Machine-learning estimates, not calculations

cubic BAs (boron monoarsenide) in F-43m, interstitial vanadium diffusion, zinc-blende, q = 0 | ML-predicted HSE | migration barrier 2.56 eV
rhombohedral LiTaO3, 0 state of interstitially diffusing Ru | estimated r2SCAN | migration energy 1.19 eV
In2O3 in Ia-3, vacancy-mediated C diffusion, bixbyite, on O's site, paired with a vacancy of O, charge +2 | ML-estimated r2SCAN | rate-limiting migration barrier 1.87 eV
Sc2O3 in Ia-3, bromine migration by the interstitial mechanism, bixbyite, charge -1 | surrogate r2SCAN | diffusion barrier 1.66 eV
CaF2 in Fm-3m, Co migration by the interstitial mechanism, fluorite-type, charge 0 | ML-HSE06 | migration enthalpy 1.05 eV
TaC, substitutional Mo on the C sublattice diffusing with a C vacancy, rock-salt | surrogate r2SCAN | migration barrier 4.05 eV
ZnTe, Ru in interstitial configuration carrying total charge +1, zinc-blende | ML-r2SCAN | migration enthalpy 0.73 eV
NiSi2, vacancy-assisted W on Si sites (with V_Si), fluorite-type | ML-predicted r2SCAN | migration barrier 2.09 eV
rhombohedral LaAlO3, interstitial Ge with charge +4 | surrogate HSE06 | migration barrier 1.78 eV
TiO2 in I41/amd, Ta migration by the vacancy mechanism, anatase, on Ti's site, paired with a vacancy of Ti, charge -3 | ML-r2SCAN | migration energy 2.77 eV
ZnO in P63mc, diffusing In interstitials in the +1 charge state, wurtzite | ML-predicted HSE06 | diffusion barrier 0.88 eV
AlN in P63mc, chromium migration by the interstitial mechanism, wurtzite, charge +2 | estimated r2SCAN | kinetic barrier to long-range diffusion 2.38 eV